ML-r²SCAN0 predicts that Ca2O8Sn3 in C2/m, monoclinic has a static dielectric constant κ of 8.7.